Estimates for ideal, clean interfaces

Calculations on a Tl(0001)/Ti-terminated Ti<sub>5</sub>Si<sub>3</sub>(10−11) (Mn5Si3 structure) stack with ML-predicted r2SCAN+rVV10 (remark: this method has passed no lab check, and failed one on pairs that react) yield a work of separation of 1.8 J/m².
Calculations on BaZrO<sub>3</sub>(100) covered by ScVO<sub>4</sub>(101) with ML-predicted r2SCAN+rVV10 yield a work of separation of 1.32 J/m².
With ML-predicted r2SCAN+rVV10, we obtain for P6/mmm TiB2(10-11) on Cmcm Hf3AlN(001) a work of separation of 3.66 J/m².
With ML-predicted r2SCAN+rVV10, we obtain for C2/m Ni3Sn4(20-1) on I-42m V3S(101) a work of separation of 2.76 J/m².
Calculations on GaAs(110) covered by ThS<sub>2</sub>(100) with ML-predicted r2SCAN+rVV10 yield a work of separation of 0.64 J/m².
Calculations on Ba<sub>2</sub>TiO<sub>4</sub>(10-1) covered by InGaSb<sub>2</sub>(100) [zincblende (110)] with ML-predicted r2SCAN+rVV10 yield a work of separation of 0.87 J/m².
Calculations on a Ta(110)/Sc-terminated ScB<sub>2</sub>(11−21) (aluminium diboride structure) stack with ML-predicted r2SCAN+rVV10 (remark: this method has passed no lab check, and failed one on pairs that react) yield a work of separation of 2.7 J/m².
Calculations on InF<sub>3</sub>(01-12) covered by NiSb<sub>2</sub>(010) with ML-predicted r2SCAN+rVV10 (remark: this method failed a lab check: work of separation) yield a work of separation of 0.69 J/m².